These calculated values have been blurred a little, so none is exact.

Here the segregation energy (from the interior of In0.5Al0.5As) for the fluorine interstitial at the interface between In₀.₅Al₀.₅As and the InP(001) substrate (1.43 x 10^14 cm^-2) is given by approximate HSE06 hybrid DFT as -0.08 eV.
Approximate PBE0 predicts the binding energy (positive if they attract) (Ga_Zn(+1) + Li_Zn(-1) → Ga_Zn–Li_Zn(0)) for the Ga_Zn–Li_Zn complex in indium gallium zinc oxide (P2/m, ordered alloy structure) to be about 1.05 eV.
This section concerns antimony substituted for arsenic at the interface of In₀.₅Al₀.₅As grown on In₀.₅Ga₀.₅As(001) (0.72 x 10^14 cm^-2), whose segregation energy (from the interior of In0.5Ga0.5As) in approximate r2SCAN meta-GGA is about -0.02 eV.
We report the approximate r2SCAN meta-GGA free energy of segregation to grain boundaries for Pd in Mo at 900 K as about -1.04 eV.
For diffusion of interstitial Cu in rhombohedral lithium metatantalate (R3c, q=+1), the approximate HSE06 hybrid DFT migration barrier (within the (0 0 1) plane) is 1.0 eV.
